Predictions of a model fitted to DFT for possibly hypothetical materials (not simulated directly)

Calculations on Mg5C8 in C2/m with ML-PBEsol+U yield a high-frequency dielectric constant of 6.5.
With ML-r2SCAN with HSE06 band edges, we obtain for antisite arsenic on the gallium sublattice in ordered Ga0.5Al0.5As in #115 (in the growth environment that most promotes this defect) (remark: further charges may be stable) a defect formation energy at mid-gap of 1.4 eV.
With ML-r2SCAN on a learned potential's paths, we obtain for migration of the oxygen vacancy in Zn3GeO in #221 (ion charge: -2, path: the easiest) an activation energy for migration of 1.6 eV.
With ML-r2SCAN meta-GGA, we obtain for BaCu on a-Al2O3 (remark: a learned potential made the glass; this method failed a lab check) a Φ_m,eff of 3.3 eV.
With ML-r2SCAN meta-GGA, we obtain for the (10-11) surface of Ti8B5 in R-3m a WF of 3.7 eV.
With ML-r2SCAN meta-GGA, we obtain for an isolated Sr solute atom in Ir in #225 a dissolution energy from the elemental solute of 3.5 eV.
With ML-r2SCAN with HSE06 band edges, we obtain for hydrogen at the oxygen position in Y2Mo3O12 in #32 (remark: further charges may be stable) a (1+/0) charge transition level above the VBM of 4.0 eV.
Calculations on (Bi2O3)0.399(PbO)0.601 glass with ML-r2SCAN meta-GGA (remark: a learned potential made the glass) yield a dielectric constant κ (static) of 21.
Calculations on LiCl(100) covered by ThN(100) with ML-r2SCAN+rVV10 with HSE06 band edges (remark: this method failed a lab check) yield an n-type barrier height of 2.1 eV.
With ML-HSE06 + SOC, we obtain for GaAs0.0625Sb0.9375/Al0.0625Ga0.9375As0.0625Sb0.9375 on GaSb(001) (remark: this method failed a lab check) a band offset CBM(Al0.0625Ga0.9375As0.0625Sb0.9375) − CBM(GaAs0.0625Sb0.9375) of 0.0 eV.
Calculations on P27Se57S16 glass with ML-r2SCAN+rVV10 (remark: a learned potential made the glass) yield an E of 13 GPa.
With ML-r2SCAN meta-GGA, we obtain for Sc2SiO5 in P21/c an average linear thermal expansion coefficient at 300 K of 6 ×10⁻⁶ K⁻¹.
Calculations on Si0.88B0.12O0.233N1.138 glass with ML-r2SCAN meta-GGA (remark: a learned potential made the glass) yield a dielectric constant κ (static) of 8.
With ML-r2SCAN+rVV10 with HSE06 band edges, we obtain for V2O5(001) covered by MgAl2C2(0001) a band offset VBM(MgAl2C2) − VBM(V2O5) of 2.1 eV.
With ML-r2SCAN meta-GGA, we obtain for (ZnO)0.579(HfO2)0.221(SiO2)0.147(In2O3)0.053 glass (remark: a learned potential made the glass) a dielectric constant κ (static) of 13.
Calculations on PtBi2 on GaAs(100) with ML-r2SCAN meta-GGA yield an interfacial energy of 0.8 J/m^2.